Machine-learning estimates for known or invented materials (not calculations)

With ML-r2SCAN, we obtain for rhombohedral Ba₂Hf₇O₁₆ (space group R3̄) (remark: without LO-TO splitting) a highest phonon wavenumber at q = 0 (without LO–TO splitting) of 777 cm⁻¹.
Calculations on the interface of KTaₓNb₁₋ₓO₃ (x = 0.75) with YₓBi₁₋ₓScO₃ (x = 0.5), (001) orientation, at the in-plane lattice constant of Ba₀.₅Sr₀.₅Sn₀.₂₅Ge₀.₇₅O₃ with an ML model of a dielectric-dependent hybrid + SOC (remark: this method failed a lab check) yield a valence-band edge of KTa₀.₇₅Nb₀.₂₅O₃ above that of Y₀.₅Bi₀.₅ScO₃ of -1.07 eV.
Calculations on the interface of In₀.₂₅Al₀.₃₇₅Ga₀.₃₇₅Sb with In₀.₈₇₅Ga₀.₁₂₅As₀.₈₁₂₅Sb₀.₁₈₇₅, (001) orientation, at the in-plane lattice constant of Al₀.₅₆₂₅Ga₀.₄₃₇₅Sb with ML-HSE06 + SOC (remark: this method failed a lab check) yield a conduction-band edge of In₀.₈₇₅Ga₀.₁₂₅As₀.₈₁₂₅Sb₀.₁₈₇₅ above that of In₀.₂₅Al₀.₃₇₅Ga₀.₃₇₅Sb of -1.15 eV.
With ML-r2SCAN, we obtain for MgAlOxNy glass (Mg:Al = 62:38, O:N = 72:28) (remark: a learned potential made the glass) a formation energy E_f of -2.31 eV atom⁻¹.
Calculations on Ac4Ga7FeBi4O24 (space group Cmc21) with ML-r2SCAN, without spin-orbit coupling, over all directions yield an electron effective mass of 13.8 m₀.
Calculations on a film of Bi(0001) on NaF(110) (rock salt type) with ML-r2SCAN+rVV10 (remark: this method failed a lab check) yield a work of separation of 0.24 J m⁻².
Calculations on a P dopant on a S site (PS) in monoclinic Ba₃Sb₂S₇ (space group C2/c) (in the growth that favours it most) with ML-r2SCAN+rVV10 with HSE06 band edges (remark: further charges may be stable) yield a formation energy ΔEf with the Fermi level at the center of the bandgap of 2.34 eV.
Calculations on tetragonal Cu₂GeSnTe₄(100) surface (space group P4̄2m) with ML-r2SCAN+rVV10 yield a γ_surf of 0.40 J m⁻².
Calculations on a crystalline Ti₃Nb gate on a-Al₂O₃, interfacial oxygen 2 nm⁻² with ML-r2SCAN (remark: a learned potential made the glass) yield a work of adhesion Wad for rigid separation of 3.56 J m⁻².
Calculations on a neutral vacancy on the Cu sublattice (VCu) in tetragonal Ti₅Cu₃ (space group P4/mmm) (Cu-rich) with ML-r2SCAN yield a formation enthalpy of 1.26 eV.
Calculations on orthorhombic Sr₅Pd₂As₆ (space group Pbam) with ML-r2SCAN yield a formation energy of -1.11 eV atom⁻¹.
With ML-r2SCAN, we obtain for orthorhombic RaCdSiS₄ (space group Ama2) an electron effective mass of 0.43 m₀.
With ML-PBEsol, we obtain for hexagonal Zr₅Ge₃Si (space group P6₃/mcm) a bulk modulus B of 137 GPa.
With ML-r2SCAN, we obtain for hexagonal Ba₃Ag₂ (space group P6̄) an average linear thermal expansivity at room temperature of 19.6 ppm/K.
Calculations on cubic Zn₄Te₃O (space group P4̄3m) with ML-r2SCAN+rVV10 yield an average linear thermal expansivity at room temperature of 8.3 ppm/K.
With ML-r2SCAN+rVV10 with HSE06 band edges, we obtain for cubic RuSi(100)/scheelite HfGeO₄(001) a valence-band edge of RuSi above that of HfGeO₄ of 4.36 eV.